Estimates, from a fitted model

Columns: ML-estimated fundamental gap [eV]; ML-estimated volume per atom [Å³]; ML-estimated Debye temperature θ_D [K]; ML-estimated room-temperature thermal conductivity [W/(m K)]
RbYTeSe: 2.64, 33.5, 208, 1.79
CsPbI1.78Br1.22: 2.08, 42.9, 110, 0.250
KTl(BrO3)4: 3.99, 16.47, 203, 1.05
ErH₂O₂F: 6.62, 9.48, 408, 2.16
La₁.₈Bi₀.₂Sn₂O₇: 4.11, 13.73, 480, 3.30
R-3m K0.95Zn4Te0.05As3: 0.96, 22.1, 229, 1.60
K₄Ge₂La₂Se₁₀Co: 1.82, 28.5, 189, 0.76
PrLu0.3Gd0.7Se3: 1.37, 26.1, 224, 0.93